monoclinic NaLiZnSnSe₄ (111̄) [Cm]
functional: ML-r2SCAN+rVV10
surface formation energy: 0.43 J/m2

monoclinic KTa(PO₄)₂ [C2/m]
functional: ML-DFT-HSE06
optical permittivity ε_opt: 2.65

ScNiPt2 [Fm-3m]
functional: ML-DFT-r2SCAN
plasma frequency: 4.15 eV

triclinic Hf₂MoNi [P1̄]
functional: ML-DFT-r2SCAN
estimated band gap E_g: 0.00 eV

amorphous Nb75Ta25 oxide
functional: ML-r2SCAN with HSE06's shift
remark: a learned potential made the glass; this method failed a lab check
estimated band gap energy by the Tauc method: 4.19 eV

tetragonal YV₃Se₄S (001) [I4₁/amd]
functional: ML-r2SCAN+rVV10
surface formation energy: 0.71 J/m2

monoclinic CsHgAlTe₃ [C2/c]
functional: ML-DFT-r2SCAN
electron effective mass: 0.36 m0

orthorhombic Sr₃In₂Au₄ [Pnnm]
functional: ML-DFT-HSE06
estimated band gap E_g: 0.00 eV

C₄₉-TiSi₂ deposited on GaN(101̄0)
functional: ML-DFT-r2SCAN
interfacial energy: 1.05 J/m2

orthorhombic Y₂VCo₃Ag₆ [Immm]
functional: ML-DFT-r2SCAN
plasma frequency: 2.73 eV

AlSnBr4 [C2/m]
functional: ML-DFT-r2SCAN
B_0: 8.2 GPa

orthorhombic Rb₃(O₂)₂F [Immm]
functional: ML-DFT-r2SCAN
remark: without LO-TO splitting
highest Γ-point phonon frequency: 1054 cm^-1

ZnO(112̄0) (P6₃mc) on an AlAs(100) (F4̄3m) substrate, coincidence cell 2
functional: ML-r2SCAN+rVV10
remark: this method failed a lab check
work per unit area to separate the interface into two free surfaces: 2.08 J/m2

Ga2TeSe2 [I41md], interstitial N, in the growth that favours it most
functional: ML-r2SCAN+rVV10 with HSE06 band edges
remark: further charges may be stable
formation energy (E_F = E_g/2): 2.98 eV

Mg₂Er deposited on InGaP₂(110)
functional: ML-r2SCAN with HSE06 band edges
remark: this method failed a lab check; 4f levels left out
φ_Bn: 0.68 eV

triclinic Zn₃(PO₄)₂·4H₂O [P1̄]
functional: ML-DFT-r2SCAN
m_h: 9.1 m0